ML-HSE06 + spin-orbit coupling predicts that the GaP1−xSbx (x = 0.5)–In0.3125Al0.4375Ga0.25As heterointerface, coherently strained to (001)-oriented AlAs0.25P0.75 (remark: this method failed a lab check) has an electron barrier from the first layer into the second layer of -0.06 eV.